Machine-learning estimates, not calculations

surrogate HSE06 run on monoclinic HfO2, Ba on Hf's site next to O on Hf's site (remark: shallow levels aren't counted) finished: CBM-referenced depth of ε(+1/0) = 4.61 eV